Machine-learning estimates, not calculations

Calculations on tetragonal WB(001) on top of cubic RbCl(100) with ML-r²SCAN+rVV10 (remark: this method failed a lab check: work of separation) yield an ideal work of separation (W_sep) of 0.38 J/m^2.

With ML-r²SCAN+rVV10, we obtain for antifluorite Rh2P(111) on top of tetragonal Ti5Si4(100) an ideal work of separation (W_sep) of 3.9 J/m^2.